These calculated values have been blurred a little, so none is exact

HfO2 (space group Pca21), tantalum in place of one hafnium atom beside a carbon atom occupying an oxygen site by approximate HSE06 (remark: some electrons of C_O–Ta_Hf(-5) may be the host's own; C_O–Ta_Hf(-5) may not be converged; some electrons of Ta_Hf(-3) may be the host's own) -> binding energy associated with C_O(-2) + Ta_Hf(-3) → C_O–Ta_Hf(-5) -0.23 eV